Approximate values: calculated results with some random noise added.

The approximate r2SCAN prediction for the bulk-to-interface segregation energy ΔE_seg (Si0.5Ge0.5 bulk reference) of interstitial Li at the Si0.5Ge0.5/Si(001) interface (2D concentration of 1.69×10¹⁴ atoms per cm²) (remark: the alloy is an ordered stand-in) is -0.02 eV.
Our approximate r2SCAN estimate of the bulk-to-interface segregation energy ΔE_seg (Si0.5Ge0.5 bulk reference) for As replacing Ge or Si at the interface between Si0.5Ge0.5 and the Si(111) substrate (2D concentration of 0.65×10¹⁴ atoms per cm²) (remark: the alloy is an ordered stand-in) is 0.01 eV.
Based on approximate HSE06, the bulk-to-interface segregation energy ΔE_seg (Al0.25Ga0.75As bulk reference) for the Se-on-As substitutional defect at the interface of Al0.25Ga0.75As on (001)-oriented GaAs (2D concentration of 1.56×10¹⁴ atoms per cm²) is estimated at about 0.07 eV.
Q: What is the approximate HSE06 segregation energy relative to bulk silicon for B in place of Si at the interface of GaP on Si(001) (1.69×10¹⁴ per cm²)? A: -0.2 eV.
Here the bulk-to-interface segregation energy ΔE_seg (In0.25Ga0.75As bulk reference) for the fluorine interstitial at the interface between In0.25Ga0.75As and the GaAs(001) substrate (2D concentration of 1.56×10¹⁴ atoms per cm²) is given by approximate HSE06 as 0.01 eV.
